Compound  Method  Remark  ΔVth [V]
SiO2/HfO2 (amorphous, oxide dipole layer with Al/Te = 75/25)  ML-r2SCAN  a learned potential made the glass; this method failed a lab check; the HfO2 is largely crystalline  -0.07
SiO2/HfO2 (amorphous, oxide dipole layer with B/Po = 75/25)  ML-r2SCAN  a learned potential made the glass; this method failed a lab check; the HfO2 is largely crystalline  -0.76
SiO2/HfO2 (amorphous, oxide dipole layer with B/Ge = 75/25)  ML-r2SCAN  a learned potential made the glass; this method failed a lab check; the HfO2 is largely crystalline  -0.15
SiO2/HfO2 (amorphous, oxide dipole layer with Ca/U = 50/50)  ML-r2SCAN  a learned potential made the glass; this method failed a lab check; the HfO2 is largely crystalline  -0.38
amorphous SiO2/HfO2 with an oxide layer of 50% Ba and 50% Po  ML-r2SCAN  a learned potential made the glass; this method failed a lab check; the HfO2 is largely crystalline  -1.23
SiO2/HfO2 (amorphous, oxide dipole layer with Ta/Yb = 75/25)  ML-r2SCAN  a learned potential made the glass; this method failed a lab check; the HfO2 is largely crystalline  -0.12
amorphous SiO2/HfO2 with an oxide layer of 50% Eu and 50% Ti  ML-r2SCAN  a learned potential made the glass; this method failed a lab check; the HfO2 is largely crystalline  -0.22
SiO2/HfO2 (amorphous, oxide dipole layer with Hg/Na = 50/50)  ML-r2SCAN  a learned potential made the glass; this method failed a lab check; the HfO2 is largely crystalline  -1.30
a-SiO2/AlO_x/a-HfO2  ML-r2SCAN  a learned potential made the glass; this method failed a lab check; the HfO2 is largely crystalline  0.20
SiO2/HfO2 (amorphous, oxide dipole layer with Cs/Lu = 75/25)  ML-r2SCAN  a learned potential made the glass; this method failed a lab check; the HfO2 is largely crystalline  -1.74
amorphous SiO2/HfO2 with an oxide layer of 75% Zr and 25% Y  ML-r2SCAN  a learned potential made the glass; this method failed a lab check; the HfO2 is largely crystalline  -0.15
SiO2/HfO2 (amorphous, oxide dipole layer with Li/Y = 50/50)  ML-r2SCAN  a learned potential made the glass; this method failed a lab check; the HfO2 is largely crystalline  -0.67
amorphous SiO2/HfO2 with a mixed-oxide dipole layer (50% Ba, 50% La, 3.6×10¹⁴ cations/cm²)  ML-r2SCAN  a learned potential made the glass; this method failed a lab check; the HfO2 is largely crystalline  -1.06
SiO2/HfO2 (amorphous, oxide dipole layer with Ga/Pa = 75/25)  ML-r2SCAN  a learned potential made the glass; this method failed a lab check; the HfO2 is largely crystalline  0.08
SiO2/HfO2 (amorphous, oxide dipole layer with V/Ra = 50/50)  ML-r2SCAN  a learned potential made the glass; this method failed a lab check; the HfO2 is largely crystalline  -0.78
SiO2/HfO2 (amorphous, oxide dipole layer with Gd/Nb = 50/50)  ML-r2SCAN  a learned potential made the glass; this method failed a lab check; the HfO2 is largely crystalline  -0.21
SiO2/HfO2 (amorphous, oxide dipole layer with Lu/W = 50/50)  ML-r2SCAN  a learned potential made the glass; this method failed a lab check; the HfO2 is largely crystalline  -0.10
SiO2/HfO2 (amorphous, oxide dipole layer with Pr/Ta = 75/25)  ML-r2SCAN  a learned potential made the glass; this method failed a lab check; the HfO2 is largely crystalline  -0.45
SiO2/HfO2 (amorphous, oxide dipole layer with Tm/Sc = 50/50)  ML-r2SCAN  a learned potential made the glass; this method failed a lab check; the HfO2 is largely crystalline  -0.19
amorphous SiO2/HfO2 with an oxide layer of 75% Te and 25% Dy  ML-r2SCAN  a learned potential made the glass; this method failed a lab check; the HfO2 is largely crystalline  -0.69
SiO2/HfO2 (amorphous, oxide dipole layer with Ho/In = 50/50)  ML-r2SCAN  a learned potential made the glass; this method failed a lab check; the HfO2 is largely crystalline  -0.23
amorphous SiO2/HfO2 with an oxide layer of Zr, at 3.6×10¹⁴ cations/cm²  ML-r2SCAN  a learned potential made the glass; this method failed a lab check; the HfO2 is largely crystalline  -0.09
SiO2/HfO2 (amorphous, oxide dipole layer with C/Ti = 75/25)  ML-r2SCAN  a learned potential made the glass; this method failed a lab check; the HfO2 is largely crystalline  -0.41
amorphous SiO2/HfO2 with an oxide layer of 75% Be and 25% Gd  ML-r2SCAN  a learned potential made the glass; this method failed a lab check; the HfO2 is largely crystalline  -0.09